All values below are estimates from a machine-learned model of what the named method would give, not calculations or measurements. Some random noise has been added.

Within ML-r2SCAN, the interfacial segregation energy (energy at the preferred interface site, taking the semiconductor interior as zero) for substitutional boron at the a-Al$_{0.9}$Mg$_{0.1}$O$_{1.45}$/SiGe(001) interface (remark: an idealized interface; a learned potential made the glass) comes to -0.5 eV.
Method: ML-HSE06; property: binding energy (positive if they attract) (between neutral defects); structure: iron on the zinc site neighboring a zinc vacancy in ZnGaInO4 (P2/m, no. 10, an ordered alloy); value: 3.0 eV.
Based on ML-HSE06, the complex binding energy for neutral defects (positive if bound) for the Ru$_\text{Al}$–C$_\text{Al}$ pair in θ-alumina is estimated at 1.0 eV.
If you need the binding energy (positive if they attract) (between neutral defects) for a substitutional Br dopant paired with Au in an interstitial position in Si-I, ML-HSE06 gives 2.23 eV.
Q: What is the ML-r2SCAN+rVV10 relaxed separation work (lower of the values for leaving the impurity on the film or on the substrate) for the Zn(0001)/AlF$_3$(11-20) (rhombohedral trifluoride type) boundary decorated with 12.3 atoms/nm² of hydrogen (remark: this method failed a lab check: a work of adhesion's change between two substrates)? A: 0.1 J/m².
The relaxed interfacial work of separation for Au(001) deposited over sulfur at a coverage of 0.45 ML on SnO$_2$(100) (rutile type) (remark: this method failed a lab check: a work of adhesion's change between two substrates), according to ML-r2SCAN+rVV10, is 0.51 J/m².
Based on ML-HSE06, the complex binding energy for neutral pair from neutral constituents (energy released on pairing) for Mg_Ge–Zn_Ge in diamond-cubic germanium is estimated at about 0.52 eV.
Entry for Ge on Si's site next to Hf on Si's site in diamond cubic Si (Fd-3m): ML-HSE06 binding energy (positive if they attract) (between neutral defects) = about 0.4 eV.
ML-r2SCAN+rVV10 puts the work of separation for a layer of In(101) on a substrate of ZrO$_2$(101) (tetragonal zirconia structure) with nitrogen at 2/3 monolayer coverage sandwiched between them (remark: this method failed a lab check: a work of adhesion's change between two substrates) at 0.43 J/m².
The ML-r2SCAN functional places the segregation energy (energy change on moving the dopant from inside the semiconductor to its most stable interface site) for the manganese interstitial at the interface that Si(111) forms with Pd$_2$Ge (remark: an idealized interface) at -0.9 eV.
For Li on Hf's site next to S on O's site in HfZrO4 (Pc, an ordered alloy), the ML-HSE06 binding energy (positive if they attract) (between neutral defects) is about 2.5 eV.
Result for an interstitial chlorine atom at the NiSi$_2$ (fluorite type)/Si(110) interface (remark: an idealized interface), ML-r2SCAN level, interfacial dopant segregation energy: -1.97 eV.
